Surrogate-model predictions (not first-principles results)

When Rb2CCl4F18 (P-1) is calculated with ML-r²SCAN, the predicted Eg is 3.9 eV. When La2As (P4/nmm) is calculated with ML-r²SCAN, the predicted Eg is 0.0 eV. We ran ML-optB86b-vdW on HfGeSe (R-3c) and found that its predicted Eg is 0.0 eV. We ran ML-r²SCAN+rVV10 on CsGaSO3Br3F (P1) and found that its predicted Eg is 4.2 eV.